# Neural-network predictions for known or invented materials

According to ML-r2SCAN meta-GGA, amorphous SiO2/HfO2 with an oxide layer of Zr, at 10.9×10¹⁴ cations/cm² (remark: a learned potential made the glass; this method failed a lab check; the HfO2 is largely crystalline) has a threshold voltage shift ΔVth of -0.091 V. At the ML-r2SCAN meta-GGA level, the a-SiO2/a-HfO2 heterostructure with a ternary oxide interlayer of 50 cation% Li and 50 cation% Mo (remark: a learned potential made the glass; this method failed a lab check; the HfO2 is largely crystalline) shows a threshold voltage shift ΔVth of -0.761 V. According to ML-r2SCAN meta-GGA, the a-SiO2/a-HfO2 heterostructure with a ternary oxide interlayer of 50 cation% La and 50 cation% Sc (remark: a learned potential made the glass; this method failed a lab check; the HfO2 is largely crystalline) has a threshold voltage shift ΔVth of -0.418 V. According to ML-r2SCAN meta-GGA, the a-SiO2/a-HfO2 heterostructure with a ternary oxide interlayer of 75 cation% Li and 25 cation% Sr (remark: a learned potential made the glass; this method failed a lab check; the HfO2 is largely crystalline) has a threshold voltage shift ΔVth of -0.965 V.